Estimated by a model fitted to DFT

Task: estimate the estimated r2SCAN result for Pd migration by the interstitial mechanism in In2O3 in Ia-3 (bixbyite, charge +3).
Answer: migration barrier 1.13 eV

Task: estimate the ML-predicted HSE06 result for F-vacancy-assisted migration of F-site Te in fluorite-type CaF<sub>2</sub> in Fm-3m (-2 charge state).
Answer: migration barrier 3.65 eV

Q: What does ML-estimated r2SCAN give for Zn migration by the interstitial mechanism in TiO2 in I41/amd (anatase, charge 0)?
A: The migration barrier is 0.82 eV.

Task: estimate the ML-estimated HSE06 result for I interstitial migration in diamond-cubic Si in Fd-3m (+1 charge state).
Answer: migration barrier 1.9 eV

Task: estimate the ML-r2SCAN result for Ge interstitial migration in zinc-blende CdTe in F-43m (neutral).
Answer: migration barrier 0.6 eV

Task: estimate the estimated r2SCAN result for Mn migration by the vacancy mechanism in SiC in P63mc (4H, on Si's site, paired with a vacancy of Si, charge -1).
Answer: migration barrier 4.17 eV

Task: estimate the ML-estimated r2SCAN result for W interstitial migration in monoclinic HfO<sub>2</sub> in P2<sub>1</sub>/c (+4 charge state).
Answer: migration barrier 2.67 eV

Q: What does ML-predicted HSE06 give for Ar interstitial migration in cuprite Cu<sub>2</sub>O in Pn-3m (neutral)?
A: The migration barrier is 0.33 eV.